Machine-learning estimates, not calculations

formula; functional; remark; work of separation [J/m²]
Fe(110)/Ta₂O₅(111) interface; ML-predicted r2SCAN+rVV10; this method failed a lab check: a work of adhesion's change between two substrates; 1.55
ZrSi₂(021)/CaF₂(110) stack; ML-predicted r2SCAN+rVV10; this method failed a lab check: work of separation; 0.37
PrPt₂(110)/CaTiO₃(001) stack; ML-predicted r2SCAN+rVV10; this method failed a lab check: work of separation; 1.81
VRh₃(100)/SrHg(100) stack; ML-predicted r2SCAN+rVV10; -; 3.06